ML estimates for materials that may not exist (not calculations):

Q: What does ML-r2SCAN give for a (10-12)-oriented surface of MgZnO2 (P3m1)?
A: The ionization energy is 5.5 eV.

Q: What does ML-r2SCAN give for a (1-20)-oriented surface of Na8CdSb2O10 (P-1)?
A: The ionization energy is 4.4 eV.

Q: What does ML-r2SCAN give for a (010)-oriented surface of PbZn2GeN4 (Pmn21)?
A: The ionization energy is 5.5 eV.

Q: What does ML-PBEsol give for a (130)-oriented surface of RbK3Li12Ge4O16 (I4/m)?
A: The ionization energy is 4.2 eV.

Q: What does ML-r2SCAN give for a (001)-oriented surface of Mg3HgO4 (Cmmm)?
A: The ionization energy is 4.9 eV.

Task: estimate the ML-r2SCAN result for a (100)-oriented surface of FrGdPo2 (P4).
Answer: ionization energy 4.1 eV

Q: What does ML-r2SCAN give for a (40-1)-oriented surface of Hg5NiS6 (Cm)?
A: The ionization energy is 5.5 eV.

Task: estimate the ML-r²SCAN+U+rVV10 result for a (01-11)-oriented surface of Mn3NiH2F6 (P-3m1).
Answer: ionization energy 5.5 eV

Q: What does ML-r²SCAN+U give for the (01-12) surface of Al4Mo2O9 (P-3c1)?
A: The ionization energy is 5.2 eV.

Task: estimate the ML-r2SCAN result for a (211)-oriented surface of K3In3Si20 (Pm-3n).
Answer: ionization energy 4.0 eV

Q: What does ML-r2SCAN give for a (010)-oriented surface of AlCrV2O8 (C2/m)?
A: The ionization energy is 7.2 eV.

Task: estimate the ML-r²SCAN+rVV10 result for a (011)-oriented surface of TlSc3O5 (Cmcm).
Answer: ionization energy 5.5 eV

Q: What does ML-r2SCAN give for a (111)-oriented surface of Sr2Tm2B4Pb2O15 (P2/m) (remark: 4f levels left out)?
A: The ionization energy is 6.0 eV.

Q: What does ML-r2SCAN give for a (11-20)-oriented surface of ZrSi2N4 (P61)?
A: The ionization energy is 5.4 eV.

Q: What does ML-r²SCAN+rVV10 give for a (001)-oriented surface of Rb2Tl2HgMn5Te8 (P1)?
A: The ionization energy is 4.2 eV.

Task: estimate the ML-r2SCAN result for a (20-1)-oriented surface of Rb2Sn2O3 (C2/m).
Answer: ionization energy 3.3 eV

Task: estimate the ML-r²SCAN+U result for a (100)-oriented surface of FeF3 (P21/m).
Answer: ionization energy 9.7 eV

Q: What does ML-r²SCAN+rVV10 give for a (010)-oriented surface of AlPoI (Pmn21)?
A: The ionization energy is 6.0 eV.

Task: estimate the ML-r²SCAN+rVV10 result for a (100)-oriented surface of Sr2AsH (P21/c).
Answer: ionization energy 3.4 eV

Task: estimate the ML-r2SCAN result for a (101)-oriented surface of K2GaAlSn4 (P21).
Answer: ionization energy 3.3 eV

Q: What does ML-r²SCAN+rVV10 give for the (101) surface of Tl4SiHgI8 (P4/mnc)?
A: The ionization energy is 5.7 eV.

Q: What does ML-r2SCAN give for a (0001)-oriented surface of YAl3N4 (P63mc)?
A: The ionization energy is 3.6 eV.

Q: What does ML-r2SCAN give for a (011)-oriented surface of IGaTe2 (P21/m)?
A: The ionization energy is 5.6 eV.

Q: What does ML-r²SCAN+rVV10 give for the (010) surface of AlF3 (P-1)?
A: The ionization energy is 10.3 eV.

Q: What does ML-r²SCAN+rVV10 give for the (01-18) surface of Ba2SeS (R-3m)?
A: The ionization energy is 4.4 eV.

Q: What does ML-r2SCAN give for the (001) surface of TlBa4ScN2O12 (I41/a)?
A: The ionization energy is 4.6 eV.

Task: estimate the ML-r2SCAN result for a (100)-oriented surface of RbFr2SeF (Pna21).
Answer: ionization energy 2.3 eV

Q: What does ML-r²SCAN+rVV10 give for a (11-20)-oriented surface of Nd2YLa3O9 (P63cm) (remark: 4f levels left out)?
A: The ionization energy is 4.9 eV.

Task: estimate the ML-r²SCAN+rVV10 result for the (10-1) surface of CaLaAgSe3 (P21/m).
Answer: ionization energy 4.3 eV

Task: estimate the ML-r2SCAN result for a (2-1-13)-oriented surface of CsNdSb4O12 (P-31m) (remark: 4f levels left out).
Answer: ionization energy 6.5 eV

Task: estimate the ML-r2SCAN result for a (12-1)-oriented surface of La2RhRuO8 (P-1).
Answer: ionization energy 5.7 eV

Task: estimate the ML-r2SCAN result for a (11-20)-oriented surface of Se3O9 (R3m).
Answer: ionization energy 9.2 eV